Estimated by a model fitted to DFT

According to ML-estimated r2SCAN+rVV10, LaS(100) on top of LaTe(100) has a work of separation of 0.7 J/m^2. According to ML-estimated r2SCAN+rVV10, tetragonal MoO2(001) on top of NiB(110) has a work of separation of 1.9 J/m^2. According to ML-estimated r2SCAN+rVV10, Na2Te(111) on top of AuI(001) has a work of separation of 0.3 J/m^2. At the ML-estimated r2SCAN+rVV10 level, WSe2(0001) on top of NaCl(100) shows a work of separation of 0.3 J/m^2. At the ML-estimated r2SCAN+rVV10 level, ZrB12(110) on top of Pd16S7(110) shows a work of separation of 3.2 J/m^2. At the ML-estimated r2SCAN+rVV10 level, Si(110) on top of Ba2PCl(10-14) shows a work of separation of 1.1 J/m^2. At the ML-estimated r2SCAN+rVV10 level, Mg(0001) on top of Mo5Si3(101) (remark: this method has passed no lab check, and failed one on pairs that react) shows a work of separation of 2.4 J/m^2. At the ML-estimated r2SCAN+rVV10 level, I4/mmm TiGa3(101) on Ibam V6Si5(010) shows a work of separation of 3.3 J/m^2.